{"formula": "LiAlSi₂ (lithium aluminum silicide)", "sg": "Imm2", "xc": "ML-r²SCAN", "r2SCAN electronic dielectric constant": 13.7}
{"formula": "Mn-Ga-Sn compound Mn₂Ga₂Sn", "sg": "C2/m", "case": "interchange of one Ga atom and one Sn atom, charge: 0", "xc": "ML-r²SCAN", "formation energy of a pair of neighbouring anti-site defects [eV]": 0.05}